Crystal  Space group  System  Functional  Surface energy per unit area [J/m2]
strontium calcium oxide Sr₃CaO₄  Amm2  (100) surface  ML-r²SCAN  0.62